Estimates from a network trained on simulations for materials that may not exist (not first-principles results).

According to ML-DFT-r2SCAN, mercury chromium sulfide (111) (No. 227) has an ionization potential of 4.79 eV.